Estimates, from a fitted model

# ML-estimated ΔH_f [eV/atom]; ML-estimated highest phonon frequency [cm⁻¹]; ML-estimated mean atomic volume [Å³ per atom]; ML-estimated thermal conductivity [W/(m K)]
BaLi₃BeTlF₁₀ | -3.16 750 12.13 1.18
FeSb | -0.08 250 17.70 5.6
Bi₂S₂Se | -0.32 240 26.5 1.02
PrNaCs₂Cl₆ | -2.49 260 32.2 0.66
KAg9Te5 | -0.23 180 24.9 0.211
Cs₂NbH₂N₃ | -0.60 2200 18.95 1.63
FeH₈S₀.₄Se₀.₆O₈ | -1.16 3000 9.36 1.66
InMo₇ | 0.04 280 16.05 33.1
HAsS2 | -0.15 1600 19.88 2.53
La₄C₃ | -0.40 510 23.5 2.12
Be₃P₂ (space group P4₂/nmc, no. 137) | -0.49 690 12.77 22.2
MgAl₂Pt | -0.74 370 16.06 49.2
Mo3.5Pt0.5 (space group P63/mmc) | -0.05 280 15.49 17.1
Sm3ScO6 (space group R-3) | -3.85 620 14.87 4.06
RuO | -0.73 520 10.70 36.8
C₂Fe₂O₄ | -1.17 1500 11.84 5.9